# Approximate values from a learned model for known or invented materials (not calculations)

| formula | symmetry | system | theory | remark | result |
|---|---|---|---|---|---|
| KRbAg₂I₄ | P1̄ | - | ML-r²SCAN+rVV10 | - | formation enthalpy -1.0 eV per atom |
| BaCa₂MgPt | P4/mmm | - | ML-r2SCAN | - | unscreened plasma frequency 3.1 eV |
| Al₅P₃Se₃ | Pmm2 | Se vacancy | ML-r²SCAN+rVV10 with HSE06 band edges | further charges may be stable | (0/−1) CTL above the VBM 1.4 eV |
| amorphous Ge29As18Se22Te31 | - | - | an ML model of a learned potential | - | ρ_mass 4.8 g cm⁻³ |